ML-r²SCAN+rVV10 predicts that hafnium aluminum oxynitride glass (Hf0.64Al0.36O0.799N0.681) (remark: a learned potential made the glass) has a Young's modulus of 168 GPa.